Approximate values: calculated results with some random noise added.

With exchange and correlation described by approximate DFT-HSE06, the binding energy (positive if they attract) (between neutral defects) for a Li–Zn defect pair (Li<sub>Zn</sub>–Zn<sub>Ga</sub>) in IGZO (InGaZnO<sub>4</sub>) (P2/m, alloy with ordered site occupancy) is about 0.14 eV.
For the Si<sub>1−x</sub>Ge<sub>x</sub> (x = 0.65625)/Si<sub>1−x</sub>Ge<sub>x</sub> (x = 0.8125) heterojunction, strained to Ge (001), the hole barrier from the first layer into the second expected from approximate HSE06 with spin–orbit coupling is about -0.1 eV.
Result for the F–vacancy pair moving on the O sublattice in monoclinic hafnium oxide (P2<sub>1</sub>/c, triply positive) (remark: The guest and the vacancy have formal charges of one sign, so they may repel, and be kept together only by the definition), approximate DFT-r2SCAN level, migration barrier (within the (1 0 0) plane): 1.56 eV.
Our approximate DFT-r2SCAN estimate of the free energy of segregation to grain boundaries for Mn in the W matrix (T = 400 K) is -0.70 eV.
Evaluating the segregation energy at the deepest site for Sc in the Ni matrix (T = 850 K) with approximate DFT-r2SCAN gives about -1.0 eV.
Estimated unrelaxed work of separation for largely disordered BaOs on top of amorphous Al<sub>2</sub>O<sub>3</sub>, interfacial oxygen 2 nm⁻² (remark: a learned potential made the glass) (approximate DFT-r2SCAN): 2.32 J/m².
The value we adopt for the approximate HSE06 (VASP, unrelaxed, k points: 2) shift of the electron barrier of P in a void of the film (site 3, with 2 Ti, 2 Ge and 2 Si as neighbours) at a contact of amorphous Ti0.50(Si,Ge)0.50 on Si0.5Ge0.5, sample 17 is 0.1 eV.
For Al on Zr's site next to Y on Zr's site in monoclinic ZrO2 (P21/c), the approximate DFT-r2SCAN lowest energy found relative to the nearest pair (charge -2, 4.56 Å apart) is 0.22 eV.
The approximate r²SCAN with hybrid band edges value of the hole barrier for amorphous Hf<sub>0.9</sub>Mg<sub>0.1</sub>O<sub>1.9</sub> on InSb (remark: a learned potential made the glass; this method failed its lab check) is 3.06 eV.
The segregation energy (from the interior of In0.25Ga0.75As) for Mn in place of Ga or In at the interface of In0.25Ga0.75As on GaAs(001) (1.56×10¹⁴ per cm²), according to approximate DFT-r2SCAN, is -0.05 eV.
The predicted binding energy (positive if they attract) (Fermi level at the conduction band's bottom) for an Y–H defect pair (Y<sub>Zr</sub>–H<sub>i</sub>) in HZO (HfZrO<sub>4</sub>) (Pc, alloy with ordered site occupancy), using approximate DFT-HSE06, is 0.56 eV.
Evaluating the hole barrier for IrTe<sub>2</sub> on top of c-BN(110) (remark: this method failed its lab check) with approximate r²SCAN with HSE06 band edges gives about 3.0 eV.
Result for an As–Be defect pair (As<sub>B</sub>–Be<sub>B</sub>) in zincblende boron arsenide, approximate DFT-HSE06 level, binding energy (positive if they attract) (between neutral defects): 1.73 eV.
The entry for the B–vacancy pair moving on the Si sublattice in silicon (Si) (singly negative, unpaired electrons: 2) records the approximate DFT-r2SCAN migration barrier (in all three dimensions) as 2.1 eV.
With the approximate DFT-HSE06 functional, the segregation energy (from the interior of Si0.5Ge0.5) for an interfacial Tl_Ge or Tl_Si defect in the Si<sub>0.5</sub>Ge<sub>0.5</sub>/Si(001) heterostructure (1.69×10¹⁴ cm⁻²) (remark: the alloy is an ordered stand-in) works out to 0.06 eV.
